Q: What does ML-r2SCAN+rVV10 give for CoAl(110) on Ta2O5(111) (B-type pentoxide structure) (remark: this method failed a lab check)?
A: The reversible work per unit area to separate the interface into two free surfaces is 1.2 J/m2.